Surrogate-model predictions

{"formula": "Nb3B2 (111) on Ti2N (210)", "xc": "ML-predicted r²SCAN+rVV10", "W_sep [J/m²]": 4.7}
{"formula": "interface between Cu (111) and TiAl-ended Ti3AlN (111)", "xc": "ML-predicted r²SCAN+rVV10", "remark": "this method has passed no lab check, and failed one on pairs that react", "W_sep [J/m²]": 3.7}
{"formula": "PrBr3 (10-11) on LaOCl (001)", "xc": "ML-predicted r²SCAN+rVV10", "W_sep [J/m²]": 0.4}
{"formula": "PbTe (100) on DyNiSb (100)", "xc": "ML-predicted r²SCAN+rVV10", "W_sep [J/m²]": 1.4}
{"formula": "Ta (100) on TaN (10-10) (P-62m)", "xc": "ML-predicted r²SCAN+rVV10", "W_sep [J/m²]": 4.5}
{"formula": "LaRh2 (111) on Cr3C2 (001)", "xc": "ML-predicted r²SCAN+rVV10", "W_sep [J/m²]": 3}
{"formula": "Fm-3m NbN(100) on Fd-3m YNi2(100)", "xc": "ML-predicted r²SCAN+rVV10", "W_sep [J/m²]": 2.6}
{"formula": "P-3m1 TiSe2(0001) on I4/mmm TaNi2(110)", "xc": "ML-predicted r²SCAN+rVV10", "W_sep [J/m²]": 1.7}
{"formula": "BAs (100) on KBr (100)", "xc": "ML-predicted r²SCAN+rVV10", "W_sep [J/m²]": 0.3}
{"formula": "Pt3Ge (101) on Al (110)", "xc": "ML-predicted r²SCAN+rVV10", "W_sep [J/m²]": 3.5}
{"formula": "BaAg2 (011) on PrB6 (111)", "xc": "ML-predicted r²SCAN+rVV10", "W_sep [J/m²]": 1.1}
{"formula": "Ta2Ni (110) on IrGe (001)", "xc": "ML-predicted r²SCAN+rVV10", "W_sep [J/m²]": 4.8}
{"formula": "FeSi (110) on SiGe (110)", "xc": "ML-predicted r²SCAN+rVV10", "W_sep [J/m²]": 2.9}
{"formula": "Cu2CdSnS4 (001) on NaCl (100)", "xc": "ML-predicted r²SCAN+rVV10", "W_sep [J/m²]": 0.4}
{"formula": "Pnma SrHfO3(010) on Fm-3m SrO(100)", "xc": "ML-predicted r²SCAN+rVV10", "W_sep [J/m²]": 1.2}
{"formula": "TaAs2 (10-1) on Cr3Si (100)", "xc": "ML-predicted r²SCAN+rVV10", "W_sep [J/m²]": 2.6}
{"formula": "Sr (10-10) on PdGe (011)", "xc": "ML-predicted r²SCAN+rVV10", "W_sep [J/m²]": 2.1}
{"formula": "SrZnF4 (112) on MgBr2 (0001)", "xc": "ML-predicted r²SCAN+rVV10", "W_sep [J/m²]": 0.2}
{"formula": "Cr (110) on Ti (0001)", "xc": "ML-predicted r²SCAN+rVV10", "W_sep [J/m²]": 4.1}
{"formula": "Ru7B3 (10-10) on NbPd3 (001)", "xc": "ML-predicted r²SCAN+rVV10", "W_sep [J/m²]": 5}
{"formula": "interface between Ca (001) and HfSi (111)", "xc": "ML-predicted r²SCAN+rVV10", "remark": "this method has passed no lab check, and failed one on pairs that react", "W_sep [J/m²]": 1.7}
{"formula": "FeSi (100) on CaSe (100)", "xc": "ML-predicted r²SCAN+rVV10", "W_sep [J/m²]": 1.7}
{"formula": "Pbcn Mo2C(010) on P63/mmc Ru(10-10)", "xc": "ML-predicted r²SCAN+rVV10", "W_sep [J/m²]": 5.2}
{"formula": "Pnma MoO3(100) on C2/m As2Te3(001)", "xc": "ML-predicted r²SCAN+rVV10", "W_sep [J/m²]": 0.3}
{"formula": "Zr3AlN (001) on Cs2S3 (110)", "xc": "ML-predicted r²SCAN+rVV10", "remark": "this method failed a lab check: work of separation", "W_sep [J/m²]": 1.6}
{"formula": "CaIn2P2 (0001) on tetragonal HfO2 (100)", "xc": "ML-predicted r²SCAN+rVV10", "W_sep [J/m²]": 0.9}
{"formula": "Fd-3m C(100) on P-3m1 SrMg2Sb2(10-11)", "xc": "ML-predicted r²SCAN+rVV10", "W_sep [J/m²]": 1.4}
{"formula": "TaC (100) on TiSi (210)", "xc": "ML-predicted r²SCAN+rVV10", "W_sep [J/m²]": 1.8}
{"formula": "ZrSi (001) on Ge2ON2 (100)", "xc": "ML-predicted r²SCAN+rVV10", "remark": "this method failed a lab check: work of separation", "W_sep [J/m²]": 3.1}
{"formula": "CoSn2 (101) on Ta5Si3 (211)", "xc": "ML-predicted r²SCAN+rVV10", "W_sep [J/m²]": 2.6}
{"formula": "TiAl3 (101) on Pt3Ge (101)", "xc": "ML-predicted r²SCAN+rVV10", "W_sep [J/m²]": 4}
{"formula": "Ti (0001) on Pt2Ge (11-21)", "xc": "ML-predicted r²SCAN+rVV10", "W_sep [J/m²]": 5}